Read every value below as a machine-learned estimate of what the stated method would give, not as a calculation or measurement. Some random noise has been added.

According to estimated hybrid DFT (HSE06), the binding energy of the complex (neutral defects, > 0 is attractive) for W on Ge's site next to interstitial Fe in zinc-blende SiGe (F-43m, an ordered alloy) equals 1.7 eV.
What does estimated hybrid DFT (HSE06) give for the interstitial detachment energy (cost of moving the added interstitial far from the cluster, all species neutral) of an extra gold atom between lattice sites attached to the Be3V complex in diamond cubic Si (Fd-3m)? 4.85 eV.
Note on the Cr_i defect bound to a vacant site bordered by two Te in substitutional positions in α-Ge (remark: all defects neutral): binding energy of the added interstitial with estimated hybrid DFT (HSE06) is 1.9 eV.
Entry for F on Ge's site next to Pd on Si's site in zinc-blende SiGe (F-43m, an ordered alloy): estimated hybrid DFT (HSE06) pairing energy (neutral defects, positive = bound) = 2.8 eV.
Note on the Pd–N complex (Pd(Ge)–N(Ge)) in zincblende Si0.5Ge0.5 (modeled as an ordered alloy): association energy (positive = bound) for neutral pair from neutral constituents with estimated hybrid DFT (HSE06) is 1.35 eV.
Here the neutral-interstitial binding energy for hafnium at an interstitial site attached to a vacancy with two N on neighbouring lattice sites in diamond cubic Si (Fd-3m) is given by estimated hybrid DFT (HSE06) as about 3.49 eV.
Within estimated hybrid DFT (HSE06), the complex binding energy (> 0 is attractive) for neutral defects for Ca on the Si site neighboring Ni on the Si site (Ca_Si–Ni_Si) in zincblende Si₀.₅Ge₀.₅ (ordered alloy phase) comes to about 1.0 eV.
The estimated hybrid DFT (HSE06) data give the pair binding energy for neutral pair from neutral constituents (energy cost of separating the pair) for the Zn$_\text{i}$–Cd$_\text{Ge}$ pair in zinc-blende SiGe (F-43m, no. 216, an ordered alloy) as about 2.3 eV.
The estimated hybrid DFT (HSE06) value of the association energy (neutral pair from neutral constituents, positive if bound) for F on Si's site next to Ru on Si's site in diamond cubic Si (Fd-3m) is about 2.0 eV.
With exchange and correlation described by estimated hybrid DFT (HSE06), the interstitial trapping energy (energy before capture minus energy after, neutral charge states throughout) for diamond-cubic Ge (Fd-3m) containing interstitial hafnium attached to a single As4V defect is about 1.7 eV.
Estimated hybrid DFT (HSE06) puts the interstitial-to-cluster binding energy for the defect in Ge made by adding an extra molybdenum atom between lattice sites to the vacancy-dopant cluster Si2V (remark: all defects neutral) at 4.0 eV.
Checked the estimated hybrid DFT (HSE06) cluster binding energy (isolated neutral vacancy and dopants minus the neutral cluster) for a complex of one vacancy and three B on adjoining lattice sites in diamond-cubic Ge (Fd-3m) and got 0.10 eV.
For reference, the estimated hybrid DFT (HSE06) pairing energy (isolated defects minus complex) for neutral defects for an aluminum dopant on a silicon site adjacent to a niobium dopant on a silicon site in zinc-blende Si0.5Ge0.5 (No. 216, long-range-ordered alloy) is about 1.3 eV.
For the binding energy of the added interstitial of the defect in diamond cubic elemental silicon made by adding a single tantalum interstitial to a vacancy with three Te on neighbouring lattice sites (remark: all defects neutral), estimated hybrid DFT (HSE06) yields 1.2 eV.
